ML-r²SCAN+rVV10 with HSE06 band edges predicts that rhombohedral ZnGeO3 (0001) with a monoclinic Ba2TiO4 (10-1) overlayer has a valence offset (film less substrate) of 0.65 eV.
ML-r²SCAN+rVV10 with HSE06 band edges predicts that cubic GaAs (110) with a chalcopyrite AgAlTe2 (101) overlayer has a valence offset (film less substrate) of -0.30 eV.
ML-r²SCAN+rVV10 with HSE06 band edges predicts that P-3m1 CaMg2Bi2(0001) on P-421m BaSe3(101), fit 2 has a valence offset (film less substrate) of 1.74 eV.
ML-r²SCAN+rVV10 with HSE06 band edges gives tetragonal MgF2 (100) with a trigonal MgI2 (0001) overlayer a valence offset (film less substrate) of 4.87 eV.
ML-r²SCAN+rVV10 with HSE06 band edges gives hexagonal WSe2 (0001) with a cubic ZnS (110) overlayer a valence offset (film less substrate) of -1.64 eV.
ML-r²SCAN+rVV10 with HSE06 band edges predicts that tetragonal AlGaAs2 (100) [zincblende (110)] with a cubic perovskite KMgH3 (110) overlayer, fit 2 has a valence offset (film less substrate) of -2.45 eV.
ML-r²SCAN+rVV10 with HSE06 band edges gives P4/mbm RbAlF4(100) on Fm-3m ZrO2(110) a valence offset (film less substrate) of -3.56 eV.
ML-r²SCAN+rVV10 with HSE06 band edges predicts that R-3m SrNiF6(10-10) on I4/mmm Sr3Ti2O7(001), fit 2 has a valence offset (film less substrate) of -2.78 eV.
ML-r²SCAN+rVV10 with HSE06 band edges gives F-43m GaSb(110) on Cmcm Sr3Sn2O7(100) a valence offset (film less substrate) of 3.12 eV.
ML-r²SCAN+rVV10 with HSE06 band edges predicts that Fm-3m PbS(100) on F-43m ZnSe(110) has a valence offset (film less substrate) of 0.78 eV.
ML-r²SCAN+rVV10 with HSE06 band edges gives cubic CrN (100) with a tetragonal SrTiN2 (001) overlayer a valence offset (film less substrate) of -0.64 eV.
ML-r²SCAN+rVV10 with HSE06 band edges predicts that trigonal CaZn2P2 (0001) with an antifluorite Na2O (111) overlayer has a valence offset (film less substrate) of -1.91 eV.
ML-r²SCAN+rVV10 with HSE06 band edges predicts that tetragonal AgGaSe2 (103) with a tetragonal SnO2 (100) overlayer has a valence offset (film less substrate) of -2.70 eV.
ML-r²SCAN+rVV10 with HSE06 band edges predicts that B3 AlSb (110) with a monoclinic La2Si2O7 (011) overlayer, fit 2 has a valence offset (film less substrate) of -2.94 eV.
ML-r²SCAN+rVV10 with HSE06 band edges gives brownmillerite Ca2Al2O5 (010) with a NaCl-type LiI (110) overlayer a valence offset (film less substrate) of 0.81 eV.
ML-r²SCAN+rVV10 with HSE06 band edges predicts that cubic Si (111) with a trigonal MgO2H2 (0001) overlayer has a valence offset (film less substrate) of -0.70 eV.